Calculated results with some random noise added

monoclinic hafnium oxide, O_i–O_i / approximate HSE / transition level above valence band (+2/+1) 0.8 eV